According to an ML model of a dielectric-dependent hybrid + spin-orbit coupling, the LaGa0.75Sc0.25O3/SrZrO3 heterojunction grown on AgTaO3(001) (remark: this method failed a lab check) has a VBO (LaGa0.75Sc0.25O3 − SrZrO3) of 0.44 eV.

According to an ML model of a dielectric-dependent hybrid + spin-orbit coupling, the β-Al0.5In0.5GaO3/β-Al1.5In0.25Ga0.25O3 heterojunction grown on β-Al1.5Ga0.5O3(−201) (remark: this method failed a lab check) has a VBO (β-Al0.5In0.5GaO3 − β-Al1.5In0.25Ga0.25O3) of 0.63 eV.

At the ML model of a dielectric-dependent hybrid + spin-orbit coupling level, K0.5Ag0.5TaO3/K0.5Na0.5SbO3 on PrScO3(001) (remark: this method failed a lab check) shows a VBO (K0.5Ag0.5TaO3 − K0.5Na0.5SbO3) of 0.48 eV.

According to an ML model of a dielectric-dependent hybrid + spin-orbit coupling, the SrZr0.5Sn0.5O3/PbSnO3 heterojunction grown on BaSnO3(001) (remark: this method failed a lab check) has a VBO (SrZr0.5Sn0.5O3 − PbSnO3) of -1.06 eV.

According to an ML model of a dielectric-dependent hybrid + spin-orbit coupling, the NaTa0.5Nb0.5O3/Na0.5Ag0.5SbO3 heterojunction grown on AgTaO3(001) (remark: this method failed a lab check) has a VBO (NaTa0.5Nb0.5O3 − Na0.5Ag0.5SbO3) of -0.75 eV.

At the ML model of a dielectric-dependent hybrid + spin-orbit coupling level, the PbTiO3/NaNb0.75Sb0.25O3 heterojunction grown on SrTiO3(001) (remark: this method failed a lab check) shows a VBO (PbTiO3 − NaNb0.75Sb0.25O3) of 1.48 eV.

At the ML model of a dielectric-dependent hybrid + spin-orbit coupling level, the SrHf0.5Ge0.5O3/LaAl0.5In0.5O3 heterojunction grown on Ba0.5Ca0.5Hf0.5Ti0.5O3(001) (remark: this method failed a lab check) shows a VBO (SrHf0.5Ge0.5O3 − LaAl0.5In0.5O3) of -0.36 eV.

At the ML model of a dielectric-dependent hybrid + spin-orbit coupling level, the PbSn0.5Ti0.5O3/SrSn0.25Ti0.75O3 heterojunction grown on SrTiO3(001) (remark: this method failed a lab check) shows a VBO (PbSn0.5Ti0.5O3 − SrSn0.25Ti0.75O3) of 0.91 eV.

At the ML model of a dielectric-dependent hybrid + spin-orbit coupling level, the SrHf0.5Ti0.5O3/Sr0.5Pb0.5TiO3 heterojunction grown on Na0.5Ag0.5Ta0.5Nb0.5O3(001) (remark: this method failed a lab check) shows a VBO (SrHf0.5Ti0.5O3 − Sr0.5Pb0.5TiO3) of -1.33 eV.

According to an ML model of a dielectric-dependent hybrid + spin-orbit coupling, PbZr0.25Hf0.75O3/SrTiO3 on BaSnO3(001) (remark: this method failed a lab check) has a VBO (PbZr0.25Hf0.75O3 − SrTiO3) of 0.35 eV.

At the ML model of a dielectric-dependent hybrid + spin-orbit coupling level, the β-(In0.125Ga0.875)2O3/β-(Al0.375Ga0.625)2O3 heterojunction grown on β-In0.25Ga1.75O3(−201) (remark: this method failed a lab check) shows a VBO (β-In0.25Ga1.75O3 − β-Al0.75Ga1.25O3) of 0.14 eV.

According to an ML model of a dielectric-dependent hybrid + spin-orbit coupling, LaAl0.5Y0.5O3/SrZrO3 on LaInO3(001) (remark: this method failed a lab check) has a VBO (LaAl0.5Y0.5O3 − SrZrO3) of 0.49 eV.

According to an ML model of a dielectric-dependent hybrid + spin-orbit coupling, β-In0.5Ga1.5O3/β-Al0.5In0.5GaO3 on β-Al0.25Ga1.75O3(001) (remark: this method failed a lab check) has a VBO (β-In0.5Ga1.5O3 − β-Al0.5In0.5GaO3) of -0.11 eV.

At the ML model of a dielectric-dependent hybrid + spin-orbit coupling level, the CaSnO3/PbGeO3 heterojunction grown on LSAT(001) (remark: this method failed a lab check) shows a VBO (CaSnO3 − PbGeO3) of -1.56 eV.

At the ML model of a dielectric-dependent hybrid + spin-orbit coupling level, the K0.5Ag0.5NbO3/SrSn0.25Ti0.75O3 heterojunction grown on BaSn0.5Ti0.5O3(001) (remark: this method failed a lab check) shows a VBO (K0.5Ag0.5NbO3 − SrSn0.25Ti0.75O3) of 0.28 eV.

At the ML model of a dielectric-dependent hybrid + spin-orbit coupling level, β-Al0.5In0.25Ga1.25O3/β-AlGaO3 on β-Al0.25Ga1.75O3(010) (remark: this method failed a lab check) shows a VBO (β-Al0.5In0.25Ga1.25O3 − β-AlGaO3) of 0.12 eV.

At the ML model of a dielectric-dependent hybrid + spin-orbit coupling level, KNb0.5Sb0.5O3/LaScO3 on PrScO3(001) (remark: this method failed a lab check) shows a VBO (KNb0.5Sb0.5O3 − LaScO3) of -0.25 eV.

At the ML model of a dielectric-dependent hybrid + spin-orbit coupling level, the K0.5Ag0.5NbO3/KSbO3 heterojunction grown on KNbO3(001) (remark: this method failed a lab check) shows a VBO (K0.5Ag0.5NbO3 − KSbO3) of 0.61 eV.

At the ML model of a dielectric-dependent hybrid + spin-orbit coupling level, β-Al0.75Ga1.25O3/β-Al1.5Ga0.5O3 on β-Al0.5Ga1.5O3(−201) (remark: this method failed a lab check) shows a VBO (β-Al0.75Ga1.25O3 − β-Al1.5Ga0.5O3) of 0.26 eV.

At the ML model of a dielectric-dependent hybrid + spin-orbit coupling level, the β-(In0.125Ga0.875)2O3/β-(Al0.625Ga0.375)2O3 heterojunction grown on β-Ga2O3(−201) (remark: this method failed a lab check) shows a VBO (β-In0.25Ga1.75O3 − β-Al1.25Ga0.75O3) of 0.41 eV.

According to an ML model of a dielectric-dependent hybrid + spin-orbit coupling, the Sr0.5Pb0.5Hf0.25Ti0.75O3/LaScO3 heterojunction grown on BaSnO3(001) (remark: this method failed a lab check) has a VBO (Sr0.5Pb0.5Hf0.25Ti0.75O3 − LaScO3) of 0.79 eV.

According to an ML model of a dielectric-dependent hybrid + spin-orbit coupling, the β-Al1.25In0.25Ga0.5O3/β-(In0.125Ga0.875)2O3 heterojunction grown on β-Al0.25Ga1.75O3(−201) (remark: this method failed a lab check) has a VBO (β-Al1.25In0.25Ga0.5O3 − β-In0.25Ga1.75O3) of -0.27 eV.

According to an ML model of a dielectric-dependent hybrid + spin-orbit coupling, the LaAl0.25In0.75O3/BaTiO3 heterojunction grown on Ba0.5Sr0.5TiO3(001) (remark: this method failed a lab check) has a VBO (LaAl0.25In0.75O3 − BaTiO3) of -0.08 eV.

At the ML model of a dielectric-dependent hybrid + spin-orbit coupling level, the SrTiO3/Sr0.5Pb0.5TiO3 heterojunction grown on PbSnO3(001) (remark: this method failed a lab check) shows a VBO (SrTiO3 − Sr0.5Pb0.5TiO3) of -0.50 eV.

According to an ML model of a dielectric-dependent hybrid + spin-orbit coupling, the β-Al0.25In0.25Ga1.5O3/β-(Al0.375Ga0.625)2O3 heterojunction grown on β-Al0.25Ga1.75O3(001) (remark: this method failed a lab check) has a VBO (β-Al0.25In0.25Ga1.5O3 − β-Al0.75Ga1.25O3) of 0.07 eV.

According to an ML model of a dielectric-dependent hybrid + spin-orbit coupling, the BiScO3/NaTaO3 heterojunction grown on BaZr0.5Sn0.5O3(001) (remark: this method failed a lab check) has a VBO (BiScO3 − NaTaO3) of 0.46 eV.

At the ML model of a dielectric-dependent hybrid + spin-orbit coupling level, the LaScO3/PbHf0.5Ti0.5O3 heterojunction grown on LaScO3(001) (remark: this method failed a lab check) shows a VBO (LaScO3 − PbHf0.5Ti0.5O3) of -0.96 eV.

At the ML model of a dielectric-dependent hybrid + spin-orbit coupling level, the β-(Al0.625Ga0.375)2O3/β-Al0.75In0.25GaO3 heterojunction grown on β-Al0.5In0.25Ga1.25O3(−201) (remark: this method failed a lab check) shows a VBO (β-Al1.25Ga0.75O3 − β-Al0.75In0.25GaO3) of -0.30 eV.

According to an ML model of a dielectric-dependent hybrid + spin-orbit coupling, the β-Al0.75In0.5Ga0.75O3/β-(Al0.75In0.25)2O3 heterojunction grown on β-Al1.5In0.5O3(001) (remark: this method failed a lab check) has a VBO (β-Al0.75In0.5Ga0.75O3 − β-Al1.5In0.5O3) of 0.38 eV.

According to an ML model of a dielectric-dependent hybrid + spin-orbit coupling, the NaSbO3/Ca0.5Pb0.5ZrO3 heterojunction grown on GdScO3(001) (remark: this method failed a lab check) has a VBO (NaSbO3 − Ca0.5Pb0.5ZrO3) of -1.75 eV.

At the ML model of a dielectric-dependent hybrid + spin-orbit coupling level, AgTaO3/Y0.5Bi0.5ScO3 on KTaO3(001) (remark: this method failed a lab check) shows a VBO (AgTaO3 − Y0.5Bi0.5ScO3) of -0.31 eV.

At the ML model of a dielectric-dependent hybrid + spin-orbit coupling level, PbTiO3/KTa0.75Sb0.25O3 on PrScO3(001) (remark: this method failed a lab check) shows a VBO (PbTiO3 − KTa0.75Sb0.25O3) of 1.31 eV.